Machine-learning estimates, not calculations

Q: What does estimated r²SCAN+rVV10 give for V2B3(010)/Ga2Se3(010) (remark: this method failed a lab check: work of separation)?
A: The separation work is 2.2 J m⁻².